Estimates, from a fitted model

# ML-estimated bandgap [eV]; ML-estimated volume per atom [Å³]
Er3Zn0.5Ge0.98Si0.02S7 = 2.61 20.7
SrInGaSe4 = 2.57 28.0
Ba2NaCu2.97Ag0.03S5 = 0.40 21.4
Mg0.7Cd0.3S = 3.94 23.0
Na2Ca4Bi4S11 = 1.39 24.3
Ge3Bi11Te12 = 0.16 31.9
NaLi3Ti0.15Ge0.85O4 = 5.28 10.81
LiCaTa3Se2O13 = 4.18 13.84